Estimates, from a fitted model

Columns: ML-estimated α_L [ppm/K]; ML-estimated volume per atom [Å³]; ML-estimated Debye temperature [K]
Fe₂S₃ | 18, 15.86, 376
Al1.3Sb0.7CuS3.5 | 10, 20.5, 301
Pm-3m Sr0.15Ba0.85KF2.8O0.1 | 25, 20.1, 283
Ni₂Ge | 15, 11.61, 339
Ti₃Si₀.₂Ge₀.₈C₂ | 9, 12.21, 729
Ru₂Rb₄Cl₁₀O | 34, 27.3, 160
Be₁₃Nd | 8, 9.87, 902
LaO | 11, 17.13, 357
NdBa₂AsO₆ | 9, 14.99, 422
Ba₃N₂ (Ia3̄, cubic) | 16, 27.7, 168
AlAsCW | 6.5, 13.96, 372
Pr₂Si₂Se₇ | 13, 26.0, 219
In₂Ti₂O₇ | 9, 11.31, 530
TaLaBa₂O₆ | 7.1, 16.06, 322
Er₁.₂Dy₀.₈MoO₆ (C2/c, monoclinic) | 9, 12.69, 376
Ir(SO4)2 | 16, 12.95, 312
Gd1.94Y0.06IrO6 | 7.8, 13.12, 333
Ti₂AlC₀.₁₈N₀.₈₂ (P6₃/mmc, hexagonal) | 9, 13.09, 722
FeTaSe₄ | 13, 20.9, 202
Fm-3m Co0.34Zn0.66O | 13, 10.09, 469
NiH₂S₂ (P3̄m1, trigonal) | 19, 13.06, 313
Lu2Zr2O7 | 9, 12.80, 500
La₅Na₃S₉ | 16, 24.8, 262
NiNdBaO₄ | 13, 13.75, 353